Machine-learning estimates, not calculations

When Nb on Hf's site next to interstitial F in m-HfO2 is calculated with ML-predicted HSE06 (remark: shallow levels aren't counted), the transition level for 0/-1 relative to the VBM is 3.97 eV.